hexagonal ScAl3C3(0001) on a cubic SrTiO3(100) substrate was studied in ML-r2SCAN+rVV10 with HSE06 band edges, where its valence band offset of ScAl3C3 with respect to SrTiO3 equals 3.16 eV.
Within ML-HSE06 + SOC, MgS/Zn0.375Mg0.625S0.5Se0.3125Te0.1875 on a (110) GaAs substrate (remark: this method failed a lab check) is found to have a valence band offset of MgS with respect to Zn0.375Mg0.625S0.5Se0.3125Te0.1875 of -1.53 eV.
Sc4Ge3BiSe3 in Imm2 was studied in ML-PBEsol, where its bulk modulus B0 equals 77 GPa.
Within ML-r2SCAN+U, Mg9Ni14Bi28O8 in Cmcm is found to have an estimated band gap of 0.00 eV.
Within ML-r2SCANh, Cs2RbTi6N9 in P-1 is found to have an estimated band gap of 2.35 eV.
Within ML-r²SCAN, a (112)-oriented Ce3B2Sb4 surface in Immm is found to have a work function Φ of 3.63 eV.
amorphous B71N29 at 3.061 g/cm³ was studied in ML-r2SCAN+rVV10 (remark: a learned potential made the glass), where its ΔEf equals -0.33 eV atom⁻¹.
Within ML-HSE06, Rb2NaGaF6 in R-3m is found to have an electronic dielectric constant of 2.03.